Output of a DFT surrogate for known or invented materials.

Within ML-r2SCAN+rVV10, PbF2 (Pnma) is found to have a me* of 0.94 m_0.
Within ML-r2SCAN+rVV10, Bi4MnS7 (C2/m) is found to have a me* of 0.28 m_0.
cubic Cd3BeS4 (Fm-3m) was studied in ML-r2SCAN, where its me* equals 0.214 m_0.
Al2TaO5 (P21/c) was studied in ML-r2SCAN, where its me* equals 2.68 m_0.
Within ML-r2SCAN+rVV10, RaPb2S3 (Immm) is found to have a me* of 0.31 m_0.
monoclinic Sr4V3FeF24 (C2) was studied in ML-r2SCAN+U, where its me* equals 28 m_0.
Mg4Cd8Te3MoO24 (I4/m) was studied in ML-r2SCAN, where its me* equals 0.42 m_0.
Within ML-r2SCAN+U, monoclinic CuMg4O5 (P21) is found to have a me* of 6.1 m_0.
NaLaCl4 (P2/m) was studied in ML-r2SCAN+rVV10, where its me* equals 5.9 m_0.
Within ML-r2SCAN+rVV10, orthorhombic Pb2CuS2Cl2 (Ama2) is found to have a me* of 4.5 m_0.
monoclinic Cs2Sb4O11 (C2/m) was studied in ML-r2SCAN, where its me* equals 0.41 m_0.
Within ML-r2SCAN+rVV10, monoclinic C6H12ClNO3 (P21) is found to have a me* of 6.5 m_0.